These calculated values have been blurred a little, so none is exact.

The value we adopt for the approximate r2SCAN energy of vacancy formation of Cu-vacancy-assisted migration of Cu-site Pt in Cu is about 1.48 eV.
Density functional theory with approximate r2SCAN puts the energy of vacancy formation for Ni-vacancy-assisted migration of Ni-site Nb in Ni at about 1.7 eV.
In the case of Al-vacancy-assisted migration of Al-site Zn in Al, the energy of vacancy formation from approximate r2SCAN is about 0.5 eV.
With exchange and correlation described by approximate r2SCAN, the energy of vacancy formation for Nb-vacancy-assisted migration of Nb-site Ag in Nb is 2.79 eV.
Here the energy of vacancy formation for Au-vacancy-assisted migration of Au-site Sn in Au is given by approximate r2SCAN as about 0.0 eV.
The energy of vacancy formation obtained with approximate r2SCAN for Zn migration by the vacancy mechanism in Nb (Im-3m, bcc, on Nb's site, paired with a vacancy of Nb) is about 3.0 eV.
The approximate r2SCAN functional places the energy of vacancy formation for Mg migration by the vacancy mechanism in Ti (P63/mmc, hcp, on Ti's site, paired with a vacancy of Ti) at about 2.25 eV.
For the energy of vacancy formation for Ni-vacancy-assisted migration of Ni-site Mg in Ni, the approximate r2SCAN value is about 1.29 eV.
Note on Rh-vacancy-assisted migration of Rh-site Mo in Rh: energy of vacancy formation with approximate r2SCAN is about 2.00 eV.
What does approximate r2SCAN give for the energy of vacancy formation of Nb-vacancy-assisted migration of Nb-site vanadium in Nb? about 2.7 eV.
According to approximate r2SCAN, the energy of vacancy formation for Pt-vacancy-assisted migration of Pt-site Al in Pt equals 0.73 eV.
Checked the approximate r2SCAN energy of vacancy formation for Ru-vacancy-assisted migration of Ru-site Sn in Ru and got 3.31 eV.
Using approximate r2SCAN, we find that the energy of vacancy formation for Mo-vacancy-assisted migration of Mo-site Pd in Mo is 2.87 eV.
Our approximate r2SCAN estimate of the energy of vacancy formation for Mo-vacancy-assisted migration of Mo-site Au in Mo is about 2.81 eV.
